* K3LiMo6Se8 (P-1), (010) surface, from the bulk band edges: ML-r2SCAN valence band maximum below the vacuum level 3.3 eV
* tetragonal Cu4Co2GaO5 (P-4, no. 81), (110) surface plane, from the bulk band edges: ML-r2SCAN valence band maximum below the vacuum level 4.9 eV
* MgNb2O6 (Pbcn), (100) surface, from the bulk band edges: ML-HSE06 valence band maximum below the vacuum level 6.7 eV
* orthorhombic SrCa3O4 (Cmmm, no. 65), (130) surface plane, from the bulk band edges: ML-r2SCAN valence band maximum below the vacuum level 4.1 eV
* rhombohedral Sr2BaSb2O8 (R-3m, no. 166), (10-14) surface plane, from the bulk band edges: ML-HSE06 valence band maximum below the vacuum level 7.6 eV
* Cd4Ge2Te3Se3 (Cmc21), (100) surface, from the bulk band edges: ML-HSE06 valence band maximum below the vacuum level 5.4 eV
* orthorhombic Ba5TeS4 (Immm, no. 71), (112) surface plane, from the bulk band edges: ML-HSE06 valence band maximum below the vacuum level 4.7 eV
* orthorhombic NbSr2O4Cl (Pbcm, no. 57), (100) surface plane, from the bulk band edges: ML-r2SCAN valence band maximum below the vacuum level 6.8 eV